Estimates, from a fitted model

For each compound: ML-estimated highest phonon frequency [cm^-1]; ML-estimated thermal conductivity λ [W/mK]; ML-estimated Young's modulus [GPa]; ML-estimated temperature of fusion [K]; ML-estimated volume per atom [Å^3]
CoOH, 1800 7.9 128 1000 7.9
Sr2Fe0.48Co0.52SeO6, 820 2.02 110 1400 12.9
Cd0.04Hg0.96Te, 140 1.25 37.1 900 34
V2Tl3I9, 220 0.446 19.7 720 37
VPSe4, 490 2.63 38.2 990 23
LuC, 700 19.2 213 2600 14.9
Cs2Hf0.99Re0.01Cl6 (space group #225), 320 0.70 16.6 1100 31
Sr2K3P3H6O13, 2300 1.12 52 1000 12.5
Mg0.82Al0.3038Ga0.1013Si0.775O3, 1000 3.25 210 1900 9.9
AgScCeBaO5, 680 2.08 136 1800 14.7
K2AgRhF6, 570 1.01 44.2 1100 15.7
palladium pernitride, 1100 60 191 1100 10.3
Tl2V3O8, 960 1.50 52 1000 15.6
MnTe0.02O1.98, 770 17.9 256 1800 9.6
CaPb0.52Pt0.48O3, 650 3.18 156 1800 12.5
NaVOF4, 980 1.59 36.6 600 13.6